Estimated by a model fitted to DFT

At the surrogate DFT-HSE06 level, interstitial Cl next to interstitial F in monoclinic ZrO2 (space group P21/c) shows a complex binding energy (neutral pair from neutral constituents, energy released on pairing) of 1.85 eV.
At the ML-estimated DFT-HSE06 level, an oxygen–vacancy defect pair (O<sub>Al</sub>–V<sub>O</sub>) in alpha-alumina (space group No. 167) shows a complex binding energy (O<sub>Al</sub><sup>-4</sup> + V<sub>O</sub><sup>-1</sup> ⇌ (O<sub>Al</sub>–V<sub>O</sub>)<sup>-5</sup>, energy released on pairing) of 1.94 eV.
At the estimated DFT-HSE06 level, a bromine–sodium defect pair (Br<sub>N</sub>–Na<sub>i</sub>) in wurtzite gallium nitride (space group No. 186) shows a complex binding energy (Br<sub>N</sub><sup>0</sup> + Na<sub>i</sub><sup>+1</sup> ⇌ (Br<sub>N</sub>–Na<sub>i</sub>)<sup>+1</sup>, energy released on pairing) of 0.18 eV.
According to estimated DFT-HSE06, an arsenic–germanium defect pair (As<sub>Si</sub>–Ge<sub>Si</sub>) in c-silicon has a complex binding energy (As<sub>Si</sub><sup>+1</sup> + Ge<sub>Si</sub><sup>0</sup> ⇌ (As<sub>Si</sub>–Ge<sub>Si</sub>)<sup>+1</sup>, energy released on pairing) of -0.01 eV.
At the ML-predicted DFT-HSE06 level, Ba on B's site next to Ga on B's site in cubic BAs (space group F-43m) shows a complex binding energy (neutral pair from neutral constituents, energy released on pairing) of 0.15 eV.
According to ML-estimated DFT-HSE06, a beryllium–oxygen defect pair (Be<sub>Si</sub>–O<sub>N</sub>) in beta-silicon nitride (space group No. 176) has a complex binding energy (n-type limit, E<sub>F</sub> = E<sub>c</sub>, energy released on pairing) of -1.96 eV.
At the ML-estimated DFT-HSE06 level, an iron–lithium defect pair (Fe<sub>Ga</sub>–Li<sub>Zn</sub>) in InGaZnO<sub>4</sub> (IGZO) (space group No. 10) (an ordered alloy) shows a complex binding energy (Fe<sub>Ga</sub><sup>0</sup> + Li<sub>Zn</sub><sup>0</sup> ⇌ (Fe<sub>Ga</sub>–Li<sub>Zn</sub>)<sup>0</sup>, energy released on pairing) of 0.29 eV.
According to ML-predicted DFT-HSE06, an arsenic atom occupying a nitrogen lattice site neighboring vanadium at an interstitial site in h-boron nitride has a complex binding energy (As<sub>N</sub><sup>0</sup> + vanadium<sub>i</sub><sup>-1</sup> ⇌ (As<sub>N</sub>–vanadium<sub>i</sub>)<sup>-1</sup>, energy released on pairing) of 1.77 eV.
At the estimated DFT-HSE06 level, a barium–carbon defect pair (Ba<sub>Ti</sub>–C<sub>i</sub>) in rutile (titanium dioxide) shows a complex binding energy (Ba<sub>Ti</sub><sup>-2</sup> + C<sub>i</sub><sup>+1</sup> ⇌ (Ba<sub>Ti</sub>–C<sub>i</sub>)<sup>-1</sup>, energy released on pairing) of 0.4 eV.
At the ML-DFT-HSE06 level, a strontium–vacancy defect pair (Sr<sub>Si</sub>–V<sub>Si</sub>) in alpha-quartz silica shows a complex binding energy (neutral pair from neutral constituents, energy released on pairing) of 4.63 eV.
At the estimated DFT-HSE06 level, a magnesium–hydrogen defect pair (Mg<sub>Y</sub>–H<sub>i</sub>) in bixbyite yttrium oxide shows a complex binding energy (Mg<sub>Y</sub><sup>-1</sup> + H<sub>i</sub><sup>+1</sup> ⇌ (Mg<sub>Y</sub>–H<sub>i</sub>)<sup>0</sup>, energy released on pairing) of 0.68 eV.
According to ML-predicted DFT-HSE06, Mo on In's site next to P on O's site in bixbyite In2O3 (space group Ia-3) has a complex binding energy (Fermi level at the host's own trapped hole's level, energy released on pairing) of -3.83 eV.
At the ML-estimated DFT-HSE06 level, an indium–tellurium defect pair (In<sub>Hf</sub>–Te<sub>O</sub>) in monoclinic hafnium oxide shows a complex binding energy (In<sub>Hf</sub><sup>-1</sup> + Te<sub>O</sub><sup>-1</sup> ⇌ (In<sub>Hf</sub>–Te<sub>O</sub>)<sup>-2</sup>, energy released on pairing) of 0.6 eV.
At the ML-DFT-HSE06 level, a silicon–lithium defect pair (Si<sub>Ga</sub>–Li<sub>i</sub>) in beta-gallium oxide shows a complex binding energy (Si<sub>Ga</sub><sup>+1</sup> + Li<sub>i</sub><sup>+1</sup> ⇌ (Si<sub>Ga</sub>–Li<sub>i</sub>)<sup>+2</sup>, energy released on pairing) of -0.36 eV.